Surrogate-model predictions

{"formula": "α-Al2O3", "case": "tantalum replacing an aluminum atom next to substitutional zirconium on the aluminum sublattice", "xc": "ML-HSE06", "remark": "shallow levels aren't counted", "thermodynamic charge transition level (-1/-2) from the valence band [eV]": 7.32}